Calculated results with some random noise added

{"compound": "CdTe", "system": "In interstitial carrying total charge +3, zinc-blende", "method": "approximate r2SCAN", "remark": "In r2SCAN a form with the displaced host atom further from the guest, or the host further rearranged, lies up to 0.6 eV below the lowest compact form", "activation energy for migration (in all three dimensions) [eV]": 0.99}
{"compound": "Al2O3", "space_group": "R-3c", "system": "interstitial As in the +5 charge state, corundum", "method": "approximate r2SCAN", "remark": "r2SCAN's barrier changed by +0.56 eV from the smaller supercell to the larger, so it may not be converged in the cell's size", "energy barrier for diffusion (excluding formation) (in all three dimensions) [eV]": 4.42}
{"compound": "Ir", "space_group": "Fm-3m, no. 225", "system": "vacancy-mediated vanadium diffusion on the Ir sublattice, fcc", "method": "approximate r²SCAN", "barrier to long-range migration in three dimensions [eV]": 2.13}
{"compound": "wurtzite GaN", "system": "interstitially diffusing F [-1]", "method": "approximate HSE06", "energy barrier for diffusion (excluding formation) (along [0 0 1]) [eV]": 2.03}
{"compound": "GeO2", "space_group": "P3121", "system": "Mn migration by the interstitial mechanism, α-quartz, charge +2, unpaired electrons: 5", "method": "approximate HSE06", "migration enthalpy (along [0 0 1]) [eV]": 0.42}
{"compound": "TiO2", "space_group": "I41/amd", "system": "W migration by the interstitial mechanism, anatase, charge +6", "method": "approximate r2SCAN", "remark": "In r2SCAN a form with the displaced host atom further from the guest, or the host further rearranged, lies up to 0.5 eV below the lowest compact form", "rate-limiting migration barrier (in all three dimensions) [eV]": 2.68}
{"compound": "rock-salt ZrN", "system": "Ta_Zr-V_Zr pair", "method": "approximate r2SCAN", "diffusion barrier (in all three dimensions) [eV]": 4.4}
{"compound": "GaAs", "system": "Ni atom at an interstitial site in the 0 charge state, zinc-blende", "method": "approximate r2SCAN", "hopping barrier for long-range diffusion (in all three dimensions) [eV]": 0.31}